# Predictions of a model fitted to DFT for known or invented materials

an AgMn electrode on SiO2 was studied in ML-DFT (r2SCAN) (remark: a learned potential made the glass), where its ideal work of separation with unrelaxed surfaces equals 0.15 J m⁻². Within ML-DFT (r2SCAN), YbMn2 (No. 74) is found to have a bulk modulus B0 of 46.4 GPa. HfSn on diamond(111) was studied in ML-DFT (r2SCAN), where its interface energy E_int equals 2.69 J m⁻². Within ML-r2SCAN+rVV10, In<sub>31.2</sub>Mg<sub>7.9</sub>Al<sub>2.5</sub>O<sub>58.4</sub> glass (remark: a learned potential made the glass) is found to have a formation energy per atom of -2.04 eV/atom. amorphous hafnium zirconium silicon barium oxide (Hf0.4Zr0.35Si0.17Ba0.08O1.92) was studied in ML-r2SCAN+rVV10 (remark: a learned potential made the glass), where its density (d) equals 6.44 g/cc. Within ML-DFT (r2SCAN), amorphous Ge35Te23S42 (remark: a learned potential made the glass) is found to have a total dielectric constant (electronic + ionic) of 12.2. TiO2(101) [I41/amd] covered by RbNdS2(10-11) was studied in ML-r2SCAN+rVV10 with HSE06 band edges (remark: 4f levels left out), where its valence band offset (RbNdS2 relative to TiO2) equals 2.15 eV. Within ML-DFT (r2SCAN), Y4GeAs2Se (R-3m) is found to have an unscreened plasma frequency of 2.01 eV. Within ML-hybrid DFT (HSE06), BaAl2O4 (10-14) (No. 161) (from the bulk band edges) is found to have an E_vac − E_VBM of 7.07 eV. The Pd_Sr + Sr_Pd antisite pair in SrPd5Sn3 (No. 63) (charge: 0) was studied in ML-DFT (r2SCAN), where its site-exchange energy for two neighboring atoms equals 2.70 eV. AuZnBi (No. 63) was studied in ML-r2SCAN+rVV10, where its bulk modulus B0 equals 74 GPa. the Ti3Cu4/AlGaAs2(001) metal-semiconductor junction was studied in ML-DFT (r2SCAN), where its interface energy E_int equals -0.06 J m⁻².